# Predictions of a model fitted to DFT for possibly hypothetical materials (not calculations)

At the ML-r2SCAN+U and HSE06 level, tetragonal Mg2MnO4 (I4/mmm) shows an εs of 20. At the ML-r2SCAN level, orthorhombic Ba3Ca15Mg6CrRu (Immm) shows an estimated band gap of 0.0 eV. According to ML-r2SCAN, neutral Vac_Ba in orthorhombic Ba3IrGe2 (Pnma) (Ba-rich) has a defect formation energy of 2.0 eV. At the ML-r2SCAN+U level, neutral Vac_C in rhombohedral SrTc(CO3)2 (R-3) (C-rich) shows a defect formation energy of 4.2 eV.